# Surrogate-model predictions for possibly hypothetical materials (not first-principles results)

At the ML-r2SCAN level, HfZrAgAs (space group P2$_{1}$/m) shows an intensity reflection coefficient at 450 nm of 43 %.
According to ML-r2SCAN, Th$_{3}$As$_{3}$Te (space group R3c) has an intensity reflection coefficient at 450 nm of 42 %.
At the ML-r2SCAN level, Mg2V4Si3C3 (space group C2/c) shows an intensity reflection coefficient at 450 nm of 43 %.
According to ML-r2SCAN, CaPdAgGe$_{2}$ (space group I$\bar{4}$m2) has an intensity reflection coefficient at 450 nm of 38 %.
At the ML-r2SCAN level, Sr$_{2}$Ag$_{3}$In$_{2}$ (space group P2$_{1}$) shows an intensity reflection coefficient at 450 nm of 59 %.
According to ML-r2SCAN, La$_{4}$In$_{2}$O (space group I4/mmm) has an intensity reflection coefficient at 450 nm of 44 %.
According to ML-r2SCAN, Sc5Au2Ga2 (space group Cmce) has an intensity reflection coefficient at 450 nm of 42 %.
According to ML-r2SCAN, Pt$_{7}$ZnBi$_{2}$P$_{2}$ (space group I4/mmm) has an intensity reflection coefficient at 450 nm of 62 %.
At the ML-r2SCAN level, CaMg$_{5}$Ti$_{6}$Co$_{9}$Ni$_{10}$ (space group P$\bar{1}$) shows an intensity reflection coefficient at 450 nm of 56 %.
At the ML-r2SCAN level, Ta$_{3}$Mo (space group Cmmm) shows an intensity reflection coefficient at 450 nm of 52 %.
At the ML-r2SCAN level, Y$_{4}$Rh$_{7}$Bi$_{6}$ (space group Im$\bar{3}$m) shows an intensity reflection coefficient at 450 nm of 45 %.
According to ML-r2SCAN, Ag$_{2}$V$_{3}$TeS$_{6}$ (space group Amm2) has an intensity reflection coefficient at 450 nm of 38 %.
At the ML-r²SCAN+rVV10 level, PtTeB (space group P3m1) shows an intensity reflection coefficient at 450 nm of 43 %.
According to ML-r2SCAN, La$_{2}$AuSi$_{3}$ (space group Fmmm) has an intensity reflection coefficient at 450 nm of 45 %.
At the ML-r2SCAN level, RhIrZn$_{6}$ (space group Pmm2) shows an intensity reflection coefficient at 450 nm of 49 %.
According to ML-r2SCAN, ScZrAs$_{2}$ (space group R$\bar{3}$m) has an intensity reflection coefficient at 450 nm of 40 %.